{"compound": "AgMgVO4", "space_group": "I-42m", "method": "ML-DFT-r2SCAN", "static k value": 7.9}